Rough figures, taken from calculations and perturbed at random

Task: estimate the approximate HSE06 result for a K_i interstitial beside tin on the silicon site in low quartz (SiO2).
Answer: binding energy (positive if they attract) (Sn_Si(0) + K_i(+1) → Sn_Si–K_i(+1)) -0.11 eV

Task: estimate the approximate HSE06 result for a single O vacancy with Si occupying one Hf site as its nearest neighbour in HfSiO4 (space group I41/amd).
Answer: binding energy of the +2 complex 1.32 eV